Estimates, from a fitted model

ML-estimated thermal conductivity [W/(cm K)]:
Ba₁.₁₄La₀.₀₀₁F₁.₈₆: 0.086
O₉Os₂Sr₅: 0.0380
Br₃I₆Lu₂Rb₃: 0.00499
Na₂O₆TeZr: 0.0373
HfPV: 0.176
AsTa₂: 0.085
Mg₈Sn₃Ge₀.₁Si₀.₉: 0.0345
Ba₂CsPPt₄S₈: 0.0107